| Crystal | Symmetry | Case | Method | Remark | Result |
|---|---|---|---|---|---|
| hafnium metal | P63/mmc | isolated Ag solute atom | ML-r2SCAN | - | enthalpy of dissolution of the solute from its elemental form 0.45 eV |
| CdS (000-1) covered by LaZn | - | - | ML-r2SCAN | - | specific interface energy γ_i -2.72 J/m^2 |
| MgYSiOx glass (Mg:Y:Si = 58:39:3) | - | - | ML-r2SCAN | a learned potential made the glass | energy of formation per atom -3.14 eV atom⁻¹ |
| MnHfAs2O6 | P21/c | neutral O monovacancy (VO), O-rich conditions | ML-r2SCAN+U | - | ΔE_f 3.94 eV |
| Sc4LuC3 | I-4m2 | - | ML-r2SCAN | without LO-TO splitting | ω_max(Γ) 554 cm⁻¹ |
| Al0.875Ga0.125As0.1875P0.8125/GaP interface, pseudomorphic on AlP0.8125Sb0.1875(110) | - | - | ML-HSE06+SOC | this method failed a lab check | valence band discontinuity ΔE_v (positive if higher in Al0.875Ga0.125As0.1875P0.8125) -0.45 eV |
| Tb6V3Zn9Ru23 | Pmmn | - | ML-r2SCAN | - | K_0 181 GPa |
| ZrRu on InAlAs2(110) | - | - | ML-r2SCAN | - | specific interface energy γ_i 0.65 J/m^2 |
| SiGe3 channel with an amorphous Zr0.8Sc0.2O1.9 dielectric | - | - | ML-r2SCAN with hybrid band edges | a learned potential made the glass; this method failed a lab check | conduction band discontinuity ΔE_c (positive if higher in Zr0.8Sc0.2O1.9) 1.90 eV |
| Bi6SeO12 | R-3 | - | ML-r2SCAN | - | average lattice thermal conductivity κ_L at 300 K without isotope scattering (Boltzmann transport equation, r2SCAN) 1.75 W/mK |
| CsCl-type PrHg (100) deposited on trigonal La2O2S (0001) | - | - | ML-r2SCAN+rVV10 with HSE06 band edges | this method failed a lab check; 4f levels left out | electron injection barrier 0.50 eV |
| orthorhombic ScAlN2 (010) [wurtzite (10-10)]/hexagonal AlN (11-20) heterojunction | - | - | ML-r2SCAN+rVV10 with HSE06 band edges | - | valence band discontinuity ΔE_v (positive if higher in ScAlN2) 0.20 eV |
| PdSiO4 | C2/m | P dopant on a Si site (PSi) | ML-r2SCAN+rVV10 with HSE06 band edges | further charges may be stable | (+/0) charge transition level above the VBM 2.29 eV |
| K6La2BiSb3O12 | Fd-3m | - | ML-HSE06 | - | estimated energy gap 3.24 eV |
| Sr2H3B5O11 | C2 | (110) surface | ML-r2SCAN+rVV10 | - | E_surf 0.82 J/m^2 |
| amorphous In74Si14Sn12 oxide | - | - | ML-r2SCAN+rVV10 | a learned potential made the glass | volumetric mass density 6.26 g/cm3 |
| orthorhombic BeSiN2 (010)/trigonal Er2O2Se (0001) heterojunction | - | - | ML-r2SCAN+rVV10 with HSE06 band edges | 4f levels left out | valence band discontinuity ΔE_v (positive if higher in BeSiN2) -1.22 eV |
| VCrIrPt | Pmmm | - | ML-r2SCAN | - | shear modulus of elasticity 137 GPa |
| Co5Ir2Ga | Cmmm | - | ML-r2SCAN | - | plasma energy 4.44 eV |
| TiMgLaSiOx glass (Ti:Mg:La:Si = 62:21:14:3) | - | - | an ML model of a learned potential | - | volumetric mass density 4.55 g/cm3 |
| Zr3PdIn7 | Pnma | - | ML-r2SCAN | - | shear modulus of elasticity 48.5 GPa |
| SrBaMo2O8 | I-4m2 | - | ML-r2SCAN | - | ΔE_f -2.73 eV atom⁻¹ |
| I-42d CuAlTe2(001) on P21/m PbTi3O7(001) | - | - | ML-r2SCAN+rVV10 with HSE06 band edges | - | valence band discontinuity ΔE_v (positive if higher in CuAlTe2) 1.04 eV |
| ThBr3Cl | C2/m | - | ML-HSE06 | - | ε_inf 3.78 |
| Sm2BeGa2O7 | P-421m | - | ML-r2SCAN | without LO-TO splitting | ω_max(Γ) 873 cm⁻¹ |
| In0.0625Al0.5625Ga0.375N/AlGaN (62.5% Al) interface, pseudomorphic on GaN(0001) | - | - | ML-HSE06+SOC | this method failed a lab check | conduction band discontinuity ΔE_c (positive if higher in Al0.625Ga0.375N) 0.29 eV |
| Bi4InTe7 | P-3m1 | - | ML-PBEsol | - | electron-phonon resistivity at 300 K 206 micro-ohm cm |
| zinc silicon diarsenide | P-4m2 | temp. 300 K | ML-r2SCAN+rVV10 | - | isotopically pure lattice thermal conductivity 33 W/mK |
| YMg7Zr4Ta12W2 | C222 | - | ML-r2SCAN | - | K_0 109 GPa |
| NdPaO4 | Fd-3m | - | ML-r2SCAN | - | ΔE_f -3.92 eV atom⁻¹ |
| rhombohedral Ba3Nb2O8 (0001)/tetragonal BPO4 (100) heterojunction | - | - | ML-r2SCAN+rVV10 with HSE06 band edges | - | valence band discontinuity ΔE_v (positive if higher in Ba3Nb2O8) 5.55 eV |